## AlGaSb (Al content 68.75%)/In₀.₁₂₅Al₀.₈₇₅As₀.₁₂₅P₀.₀₆₂₅Sb₀.₈₁₂₅ heterostructure grown on Al₀.₃₇₅Ga₀.₆₂₅Sb(001)
ML-HSE06 with spin–orbit coupling results
remark: this method failed a lab check
electron barrier from the first layer into the second: -0.09 eV

## GaAs/Si0.65625Ge0.34375 on Si(001)
ML-HSE06 with spin–orbit coupling results
remark: this method failed a lab check
electron barrier from the first layer into the second: -0.26 eV

## InGaAs (In content 56.25%)/InAlAs (In content 50%) heterostructure grown on In₀.₃₇₅Al₀.₆₂₅As(001)
ML-HSE06 with spin–orbit coupling results
remark: this method failed a lab check
electron barrier from the first layer into the second: 0.54 eV

## GaAs₀.₁₂₅P₀.₆₂₅Sb₀.₂₅/Ge heterostructure grown on Al₀.₄₃₇₅Ga₀.₅₆₂₅As(001)
ML-HSE06 with spin–orbit coupling results
remark: this method failed a lab check
electron barrier from the first layer into the second: -0.27 eV

## AlAsP (P content 93.75%)/InAs heterostructure grown on Al₀.₃₇₅Ga₀.₆₂₅P(001)
ML-HSE06 with spin–orbit coupling results
remark: this method failed a lab check
electron barrier from the first layer into the second: -0.42 eV

## In₀.₁₈₇₅Al₀.₈₁₂₅As₀.₈₁₂₅Sb₀.₁₈₇₅/In₀.₄₃₇₅Al₀.₅₆₂₅As₀.₉₃₇₅Sb₀.₀₆₂₅ heterostructure grown on GaSb(001)
ML-HSE06 with spin–orbit coupling results
remark: this method failed a lab check
electron barrier from the first layer into the second: -0.31 eV

## In₀.₆₈₇₅Ga₀.₃₁₂₅P₀.₉₃₇₅Sb₀.₀₆₂₅/InAlAs (In content 75%) heterostructure grown on GaAs₀.₇₅Sb₀.₂₅(001)
ML-HSE06 with spin–orbit coupling results
remark: this method failed a lab check
electron barrier from the first layer into the second: -0.17 eV

## AlAsSb (Sb content 31.25%)/In₀.₃₁₂₅Al₀.₅Ga₀.₁₈₇₅As heterostructure grown on InP(110)
ML-HSE06 with spin–orbit coupling results
remark: this method failed a lab check
electron barrier from the first layer into the second: -0.39 eV

## CdS0.375Te0.625/CdSe0.0625Te0.9375 on CdS0.375Te0.625(001)
ML-HSE06 with spin–orbit coupling results
remark: this method failed a lab check
electron barrier from the first layer into the second: 0.27 eV

## Mg0.1875Zn0.8125O/Al0.375Ga0.625N on GaN(0001)
ML-HSE06 with spin–orbit coupling results
remark: this method failed a lab check
electron barrier from the first layer into the second: 0.54 eV

## GaSb/Al0.625Ga0.375As0.0625Sb0.9375 on GaSb(001)
ML-HSE06 with spin–orbit coupling results
remark: this method failed a lab check
electron barrier from the first layer into the second: 0.43 eV

## InGaAs (In content 31.25%)/InAlAs (In content 68.75%) heterostructure grown on GaAs(001)
ML-HSE06 with spin–orbit coupling results
remark: this method failed a lab check
electron barrier from the first layer into the second: 0.15 eV

## InGaSb (In content 31.25%)/InPSb (Sb content 87.5%) heterostructure grown on In₀.₇₅Al₀.₂₅As(001)
ML-HSE06 with spin–orbit coupling results
remark: this method failed a lab check
electron barrier from the first layer into the second: -0.24 eV

## ZnCdSe (Zn content 81.25%)/AlP heterostructure grown on GaAs(001)
ML-HSE06 with spin–orbit coupling results
remark: this method failed a lab check
electron barrier from the first layer into the second: -0.11 eV

## InGaAs (In content 31.25%)/InP heterostructure grown on In₀.₃₇₅Al₀.₆₂₅As(001)
ML-HSE06 with spin–orbit coupling results
remark: this method failed a lab check
electron barrier from the first layer into the second: 0.25 eV

## GaAsSb (Sb content 75%)/In₀.₉₃₇₅Ga₀.₀₆₂₅As₀.₈₁₂₅Sb₀.₁₈₇₅ heterostructure grown on GaSb(001)
ML-HSE06 with spin–orbit coupling results
remark: this method failed a lab check
electron barrier from the first layer into the second: -0.55 eV

## GaAs0.1875Sb0.8125/InP on GaAs(001)
ML-HSE06 with spin–orbit coupling results
remark: this method failed a lab check
electron barrier from the first layer into the second: -0.30 eV

## MgSSe (Se content 56.25%)/AlGaSb (Al content 18.75%) heterostructure grown on InAs(001)
ML-HSE06 with spin–orbit coupling results
remark: this method failed a lab check
electron barrier from the first layer into the second: -0.11 eV

## GaAsSb (Sb content 75%)/InAlP (In content 87.5%) heterostructure grown on InP(001)
ML-HSE06 with spin–orbit coupling results
remark: this method failed a lab check
electron barrier from the first layer into the second: -0.15 eV

## Al₀.₃₇₅Ga₀.₆₂₅As₀.₇₅P₀.₂₅/InAlAs (In content 50%) heterostructure grown on InP(001)
ML-HSE06 with spin–orbit coupling results
remark: this method failed a lab check
electron barrier from the first layer into the second: -0.11 eV

## GaN/In₀.₁₈₇₅Al₀.₁₈₇₅Ga₀.₆₂₅N heterostructure grown on ZnO(0001)
ML-HSE06 with spin–orbit coupling results
remark: this method failed a lab check
electron barrier from the first layer into the second: -0.24 eV

## Ge/ZnMgS (Zn content 18.75%) heterostructure grown on Si(001)
ML-HSE06 with spin–orbit coupling results
remark: this method failed a lab check
electron barrier from the first layer into the second: 0.29 eV

## GaSb/InAlP (In content 6.25%) heterostructure grown on GaP(001)
ML-HSE06 with spin–orbit coupling results
remark: this method failed a lab check
electron barrier from the first layer into the second: -0.10 eV

## In₀.₅₆₂₅Al₀.₁₈₇₅Ga₀.₂₅As/AlAsSb (Sb content 12.5%) heterostructure grown on GaAs(001)
ML-HSE06 with spin–orbit coupling results
remark: this method failed a lab check
electron barrier from the first layer into the second: 0.32 eV

## In0.5625Ga0.4375As0.875P0.125/In0.25Al0.75As0.4375Sb0.5625 on InP(001)
ML-HSE06 with spin–orbit coupling results
remark: this method failed a lab check
electron barrier from the first layer into the second: 0.94 eV

## In₀.₆₈₇₅Ga₀.₃₁₂₅As₀.₃₇₅P₀.₆₂₅/GaPSb (Sb content 75%) heterostructure grown on InP(110)
ML-HSE06 with spin–orbit coupling results
remark: this method failed a lab check
electron barrier from the first layer into the second: 0.56 eV

## InAs/AlAsSb (Sb content 75%) heterostructure grown on InAs₀.₉₃₇₅Sb₀.₀₆₂₅(001)
ML-HSE06 with spin–orbit coupling results
remark: this method failed a lab check
electron barrier from the first layer into the second: 1.24 eV

## In₀.₈₁₂₅Ga₀.₁₈₇₅As₀.₆₈₇₅P₀.₃₁₂₅/GaAsP (P content 93.75%) heterostructure grown on GaP(001)
ML-HSE06 with spin–orbit coupling results
remark: this method failed a lab check
electron barrier from the first layer into the second: 0.69 eV

## Hg0.625Zn0.3125Mg0.0625Te/CdTe on MgTe(110)
ML-HSE06 with spin–orbit coupling results
remark: this method failed a lab check
electron barrier from the first layer into the second: 0.68 eV

## AlSb/Al₀.₁₂₅Ga₀.₈₇₅As₀.₈₁₂₅P₀.₁₈₇₅ heterostructure grown on Si₀.₀₆₂₅Ge₀.₉₃₇₅(110)
ML-HSE06 with spin–orbit coupling results
remark: this method failed a lab check
electron barrier from the first layer into the second: 0.40 eV

## In₀.₁₈₇₅Ga₀.₈₁₂₅As₀.₅₆₂₅P₀.₄₃₇₅/InAlP (In content 56.25%) heterostructure grown on In₀.₅₆₂₅Ga₀.₄₃₇₅As(001)
ML-HSE06 with spin–orbit coupling results
remark: this method failed a lab check
electron barrier from the first layer into the second: 0.37 eV

## InGaAs (In content 31.25%)/In₀.₀₆₂₅Al₀.₃₁₂₅Ga₀.₆₂₅As heterostructure grown on Ge(110)
ML-HSE06 with spin–orbit coupling results
remark: this method failed a lab check
electron barrier from the first layer into the second: 0.44 eV